ML estimates (not first-principles results):

With ML-hybrid DFT (HSE06), we obtain for Rh5Pt [Cm, #8] an estimated energy gap of 0.00 eV.